ML-r²SCAN gives CdMgTe₂ [I4̄2d] a hole Fröhlich coupling constant of 1.05.
ML-r²SCAN gives Ta5Nb3V2O25 [Pnnm] a hole Fröhlich coupling constant of 6.0.
ML-r²SCAN gives Nd4Bi2S9 [P21/m] a hole Fröhlich coupling constant of 2.01.
ML-r²SCAN predicts that BaSrMgMoO₆ [F4̄3m] has a hole Fröhlich coupling constant of 4.3.
ML-r²SCAN gives ZnSeO₄ [Cmcm] a hole Fröhlich coupling constant of 4.4.
ML-r²SCAN gives LaBiV₂O₈ [I4̄] a hole Fröhlich coupling constant of 4.7.
ML-r²SCAN predicts that Ag₂MgSiO₂S₂ [P1̄] has a hole Fröhlich coupling constant of 3.18.
ML-r²SCAN gives K₂PbO₃ [Cmc2₁] a hole Fröhlich coupling constant of 8.8.
ML-r²SCAN predicts that BiGaF6 [R-3] has a hole Fröhlich coupling constant of 7.9.
ML-r²SCAN predicts that BaSiN₂ [Cmce] has a hole Fröhlich coupling constant of 2.80.
ML-r²SCAN predicts that SrGe(BO3)2 [R-3] has a hole Fröhlich coupling constant of 6.8.
ML-r2SCAN+rVV10 and r2SCAN gives MgCd₃Te₄ [I4̄2m] a hole Fröhlich coupling constant of 0.87.
ML-r²SCAN predicts that CdSO₃ [P2₁/m] has a hole Fröhlich coupling constant of 6.1.
ML-r²SCAN predicts that Zn₂Ge₂As₃P [I4̄] has a hole Fröhlich coupling constant of 0.093.
ML-r²SCAN gives KLu₄TlF₁₄ [Pna2₁] a hole Fröhlich coupling constant of 18.3.
ML-r²SCAN gives BiSnNbO₆ [P3̄1c] a hole Fröhlich coupling constant of 2.06.